Machine-learning estimates, not calculations

{"formula": "SrTl(110) on top of TaP(101)", "xc": "ML-estimated r2SCAN+rVV10", "work per unit area to separate the interface into two free surfaces [J m⁻²]": 1.9}
{"formula": "MgAl2Se4(0001) on top of hexagonal Si3N4(0001)", "xc": "ML-estimated r2SCAN+rVV10", "work per unit area to separate the interface into two free surfaces [J m⁻²]": 0.4}
{"formula": "PdSi(011) on top of YSi(010)", "xc": "ML-estimated r2SCAN+rVV10", "work per unit area to separate the interface into two free surfaces [J m⁻²]": 2.3}
{"formula": "Tc(10-11) on top of Zr3GeO8(001)", "xc": "ML-estimated r2SCAN+rVV10", "remark": "this method failed a lab check: work of separation", "work per unit area to separate the interface into two free surfaces [J m⁻²]": 2.1}
{"formula": "Pd(100) on top of LaCuO2(01-12)", "xc": "ML-estimated r2SCAN+rVV10", "remark": "this method failed a lab check: work of separation", "work per unit area to separate the interface into two free surfaces [J m⁻²]": 1.4}
{"formula": "Zn(0001) on ZrO2(210) (polar orthorhombic hafnia structure)", "xc": "ML-estimated r2SCAN+rVV10", "remark": "this method failed a lab check: a work of adhesion's change between two substrates", "reversible work per unit area to separate the interface into two free surfaces [J m⁻²]": 0.8}
{"formula": "tetragonal MoO2(001) on top of SrY2O4(001)", "xc": "ML-estimated r2SCAN+rVV10", "remark": "this method failed a lab check: work of separation", "work per unit area to separate the interface into two free surfaces [J m⁻²]": 1.9}
{"formula": "P4/mbm Nb3Si2(100) on Pm-3m Ca3PN(110)", "xc": "ML-estimated r2SCAN+rVV10", "remark": "this method failed a lab check: work of separation", "work per unit area to separate the interface into two free surfaces [J m⁻²]": 2}
{"formula": "P63/mmc Ta2AlC(0001) on Cmcm CaAg(010)", "xc": "ML-estimated r2SCAN+rVV10", "work per unit area to separate the interface into two free surfaces [J m⁻²]": 2.2}
{"formula": "LaRu2(100) on top of SrPd2(100)", "xc": "ML-estimated r2SCAN+rVV10", "work per unit area to separate the interface into two free surfaces [J m⁻²]": 3.2}
{"formula": "Be(10-11) on top of Li2Se(111)", "xc": "ML-estimated r2SCAN+rVV10", "remark": "this method failed a lab check: work of separation", "work per unit area to separate the interface into two free surfaces [J m⁻²]": 0.5}
{"formula": "hexagonal YSi2(10-11) on top of IrSi(010)", "xc": "ML-estimated r2SCAN+rVV10", "work per unit area to separate the interface into two free surfaces [J m⁻²]": 2.9}